Properties predicted by machine learning for known or invented materials:

ML-r²SCAN gives a-GaYScO<sub>x</sub>N<sub>y</sub> (Ga:Y:Sc = 62:23:15, O:N = 77:23) (remark: a learned potential made the glass) a ΔE<sub>form</sub> of -2.34 eV per atom. an ML model of a dielectric-dependent hybrid with spin–orbit coupling gives NaSb<sub>0.5</sub>Ta<sub>0.5</sub>O<sub>3</sub>/Ag<sub>0.5</sub>K<sub>0.5</sub>NbO<sub>3</sub> on a (001) PbTiO<sub>3</sub> substrate (remark: this method failed a lab check) a VBO (NaTa<sub>0.5</sub>Sb<sub>0.5</sub>O<sub>3</sub> − K<sub>0.5</sub>Ag<sub>0.5</sub>NbO<sub>3</sub>) of -0.99 eV. ML-HSE predicts that NiSc3 (Cmce) has an estimated band gap of 0.00 eV. ML-r²SCAN gives rhombohedral Al<sub>3</sub>F<sub>18</sub>Na<sub>2</sub>Rb<sub>3</sub>Ti (R3m, rhombohedral) a ΔH<sub>f</sub> of -3.60 eV per atom.